Ca3FeO4 [P-43m]
functional: ML-r2SCAN+U
modulus of rigidity: 26 GPa

Pd3PtInAl [Pmn2_1]
functional: ML-r2SCAN+rVV10
modulus of rigidity: 51 GPa

TlCa4Sb3O [I4/mcm]
functional: ML-r2SCAN+rVV10
modulus of rigidity: 28 GPa

V5Se8 [C2/m]
functional: ML-PBEsol
modulus of rigidity: 45 GPa

Mg7Zn3O10 [Pmmm]
functional: ML-r2SCAN
modulus of rigidity: 111 GPa

Ba2TiHg7Mo8 [P-3m1]
functional: ML-r2SCAN
modulus of rigidity: 25 GPa

NbFe2Rh3 [P-62m]
functional: ML-r2SCAN
modulus of rigidity: 81 GPa

Sc2B3Si4 [P4_12_12]
functional: ML-r2SCAN
modulus of rigidity: 101 GPa

Mn3Cu21Si8Ni16 [R3m]
functional: ML-PBEsol
modulus of rigidity: 69 GPa

Mg4Ir7P6 [Im-3m]
functional: ML-r2SCAN
modulus of rigidity: 91 GPa

PbV2(Te2O7)2 [Pm]
functional: ML-r2SCAN+U
modulus of rigidity: 29 GPa

Y6Ir2O [P2_1/c]
functional: ML-r2SCAN
modulus of rigidity: 28 GPa